Output of a DFT surrogate for real and hypothetical materials:

dysprosium nickel technetium oxide (Dy2NiTcO6) in No. 14 was studied in ML-r2SCAN+U, where its effective mass of electrons equals 5 mₑ.